Estimated by a model fitted to DFT

compound & symmetry & case & theory & remark & result \\
\hline
cuprite dicopper oxide & - & magnesium on the copper site complexed with vanadium at an interstitial site & surrogate HSE06 & shallow levels aren't counted & charge-state transition level (1+/0) referenced to the VBM 1.51 eV \\
4H-silicon carbide & P63mc & tin on the carbon site complexed with fluorine at an interstitial site & surrogate HSE06 & shallow levels aren't counted & charge-state transition level (0/1−) referenced to the VBM 1.37 eV \\
monoclinic zirconium oxide & P21/c & iodine on the oxygen site complexed with nitrogen on the oxygen site & surrogate HSE06 & shallow levels aren't counted & charge-state transition level (6+/5+) referenced to the VBM 0.82 eV \\
silicon (Si) & - & arsenic substitutional complexed with manganese at an interstitial site & ML-HSE06 & - & pairing energy ((As_Si–Mn_i)^0 formed from As_Si^1+ + Mn_i^0 + e⁻, positive means attraction) 0.36 eV \\
rutile titania & - & sodium on the titanium site complexed with silicon on the titanium site & ML-estimated HSE06 & - & pairing energy (neutral pair from neutral constituents, positive means attraction) 0.51 eV \\
zinc-blende GaAs & F-43m & C on As's site next to Hf on Ga's site & ML-estimated HSE06 & - & pairing energy ((C_As–Hf_Ga)^0 formed from C_As^1- + Hf_Ga^1+, positive means attraction) 0.5 eV \\
sinoite (disilicon dinitride oxide) & - & iodine on the nitrogen site complexed with the nitrogen vacancy & surrogate HSE06 & - & pairing energy ((I_N–V_N)^3+ formed from I_N^2+ + V_N^1+, positive means attraction) -0.5 eV \\
baddeleyite-type hafnium dioxide & - & carbon on the hafnium site complexed with tin on the hafnium site & surrogate HSE06 & shallow levels aren't counted & charge-state transition level (0/2−) referenced to the VBM 4.05 eV \\
alpha-aluminium oxide & R-3c & bromine on the oxygen site complexed with germanium on the aluminum site & surrogate HSE06 & - & pairing energy ((Br_O–Ge_Al)^2+ formed from Br_O^1+ + Ge_Al^1+, positive means attraction) -0.3 eV \\
β-Ga2O3 & C2/m & As on Ga's site next to Ti on Ga's site & surrogate HSE06 & - & pairing energy (Fermi level at the conduction band minimum, positive means attraction) 0.05 eV \\
indium(III) phosphide (InP) & - & cadmium on the indium site complexed with tellurium on the phosphorus site & ML-HSE06 & - & pairing energy ((Cd_In–Te_P)^0 formed from Cd_In^1- + Te_P^1+, positive means attraction) 0.48 eV \\
gallium(III) nitride (GaN) & - & beryllium at an interstitial site complexed with nickel at an interstitial site & ML-estimated HSE06 & shallow levels aren't counted & charge-state transition level (2+/0) under the CBM 0.2 eV \\
C & Fd-3m & Bi migration by the vacancy mechanism, diamond-cubic, on C's site, paired with a vacancy of C, charge +1 & ML-estimated r²SCAN & - & migration barrier 11.2 eV \\
h-boron nitride & - & germanium on the boron site complexed with sulfur on the nitrogen site & ML-estimated HSE06 & - & pairing energy ((Ge_B–S_N)^1+ formed from Ge_B^0 + S_N^1+, positive means attraction) 0.55 eV \\
aluminum nitride (AlN) & - & selenium on the nitrogen site complexed with cobalt at an interstitial site & ML-estimated HSE06 & - & pairing energy ((Se_N–Co_i)^0 formed from Se_N^1+ + Co_i^1-, positive means attraction) 1.16 eV \\
rutile stannic oxide & - & beryllium on the tin site complexed with zinc on the tin site & ML-predicted HSE06 & - & pairing energy ((Be_Sn–Zn_Sn)^4- formed from Be_Sn^2- + Zn_Sn^2-, positive means attraction) -1.36 eV \\